Approximate values from a learned model for known or invented materials (not simulated directly).

film of MgAl₂C₂(0001) on K₂HgO₂(110)
functional: ML-r2SCAN+rVV10 with HSE06 band edges
valence band offset (MgAl₂C₂ relative to K₂HgO₂): 2.7 eV

P63/mmc Na3As(0001) on I-42m Cu2ZnGeS4(001)
functional: ML-r2SCAN+rVV10 with HSE06 band edges
valence band offset (Na₃As relative to Cu₂ZnGeS₄): 0.7 eV

P42/mnm MgF2(100) on I4/mmm Cs2HgO2(001)
functional: ML-r2SCAN+rVV10 with HSE06 band edges
valence band offset (MgF₂ relative to Cs₂HgO₂): -6.8 eV

film of LuVO₄(110) on MgGeAs₂(001)
functional: ML-r2SCAN+rVV10 with HSE06 band edges
valence band offset (LuVO₄ relative to MgGeAs₂): -3.7 eV